Surrogate-model predictions

{"compound": "orthorhombic Nb2C(201)/cubic ThN(111) interface", "method": "surrogate r2SCAN+rVV10", "separation work [J m⁻²]": 3.3}
{"compound": "trigonal Ce2N2Se(01-11)/trigonal La2O2S(01-11) interface", "method": "surrogate r2SCAN+rVV10", "separation work [J m⁻²]": 1.6}